Estimated by a model fitted to DFT

ML-estimated DFT-HSE06 gives Lu on Ce's site next to Si on Ce's site in ceria (CeO2) [Fm-3m] a pairing energy (positive if bound) for neutral defects of 0.56 eV.